{"compound": "Li2Hg3S4", "space_group": "Pbca", "method": "ML-r2SCAN shifted to the HSE06 gap", "estimated onset above band gap [eV]": 0.09}
{"compound": "CrB12H15C6NO3", "space_group": "P21/m", "method": "ML-r2SCAN+rVV10 shifted to the HSE06 gap", "estimated onset above band gap [eV]": 0.07}
{"compound": "BaZn2FeCl8", "space_group": "P-3m1", "method": "ML-r2SCAN shifted to the HSE06 gap", "estimated onset above band gap [eV]": 1.31}
{"compound": "Ba12Ra2As5Rh2Cl7", "space_group": "P21", "method": "ML-r2SCAN+rVV10 shifted to the HSE06 gap", "estimated onset above band gap [eV]": 0.08}
{"compound": "P15H9Cl2N", "space_group": "P-1", "method": "ML-r2SCAN+rVV10 shifted to the HSE06 gap", "estimated onset above band gap [eV]": 0.14}
{"compound": "Ni3C2O5(OK)4", "space_group": "P31m", "method": "ML-r2SCAN+U+rVV10 shifted to the HSE06 gap", "estimated onset above band gap [eV]": 0.44}
{"compound": "Sr2TiVO6", "space_group": "I4/mmm", "method": "ML-r2SCAN+U shifted to the HSE06 gap", "estimated onset above band gap [eV]": 1.25}
{"compound": "Cs5Na5Tl2Cl16", "space_group": "Cc", "method": "ML-r2SCAN shifted to the HSE06 gap", "estimated onset above band gap [eV]": 0.14}
{"compound": "Sr2AsAt", "space_group": "R-3m", "method": "ML-r2SCAN+rVV10 shifted to the HSE06 gap", "estimated onset above band gap [eV]": 0.08}
{"compound": "LaSeF (lanthanum fluoroselenide)", "space_group": "P21/c", "method": "ML-r2SCAN+rVV10 shifted to the HSE06 gap", "estimated onset above band gap [eV]": 0.16}
{"compound": "C5H5Rb", "space_group": "Pnma", "method": "ML-r2SCAN+rVV10 shifted to the HSE06 gap", "estimated onset above band gap [eV]": 0.09}
{"compound": "Ra2Cu2CoO2S2", "space_group": "I4/mmm", "method": "ML-r2SCAN shifted to the HSE06 gap", "estimated onset above band gap [eV]": 0.10}